Values estimated by a neural network for known or invented materials (not calculations):

Ge2O5Sr (C2/c, monoclinic), T = 300 K; ML-r²SCAN; median velocity of the phonons responsible for heat conduction: 3.22 km s⁻¹
Cl2H6MgO6Zn3 (P-3m1, trigonal), T = 300 K; ML-r²SCAN+rVV10; median velocity of the phonons responsible for heat conduction: 2.73 km s⁻¹